Estimates for ideal, clean interfaces

With ML-r2SCAN+rVV10, we obtain for Im-3m Mo(110) on P-3m1 MgO2H2(0001) (remark: this method failed a lab check: work of separation) a work per unit area to separate the interface into two free surfaces of 0.44 J m⁻². Calculations on rhombohedral NaNO₃(112̄0) covered by β-Mo₂N(001) with ML-r2SCAN+rVV10 (remark: this method failed a lab check: work of separation) yield a work per unit area to separate the interface into two free surfaces of 1.18 J m⁻². Calculations on P63mc MoN(10-10) on Cmcm CaAg(001) with ML-r2SCAN+rVV10 yield a work per unit area to separate the interface into two free surfaces of 2.28 J m⁻². Calculations on Fm-3m KBr(110) on Fm-3m ScN(100) with ML-r2SCAN+rVV10 yield a work per unit area to separate the interface into two free surfaces of 0.32 J m⁻². With ML-r2SCAN+rVV10, we obtain for cubic CdF₂(111) covered by cubic Nb₃Sn(111) (remark: this method failed a lab check: work of separation) a work per unit area to separate the interface into two free surfaces of 1.58 J m⁻². With ML-r2SCAN+rVV10, we obtain for Au(001) on ZnO(10−10) (wurtzite structure) (remark: this method failed a lab check: a work of adhesion's change between two substrates) a reversible work per unit area to separate the interface into two free surfaces of 1.28 J m⁻². With ML-r2SCAN+rVV10, we obtain for cubic AgCl(100) covered by orthorhombic Cr₃C₂(001) (remark: this method failed a lab check: work of separation) a work per unit area to separate the interface into two free surfaces of 1.64 J m⁻². With ML-r2SCAN+rVV10, we obtain for orthorhombic V₃B₄(001) covered by Heusler Co₂MnGe(110) a work per unit area to separate the interface into two free surfaces of 4.67 J m⁻².